A fitted model's guesses for known or invented materials (not simulated directly).

## amorphous Ta49Sb42Y9 oxide
ML-DFT-r2SCAN results
remark: a learned potential made the glass
formation energy: -2.48 eV/atom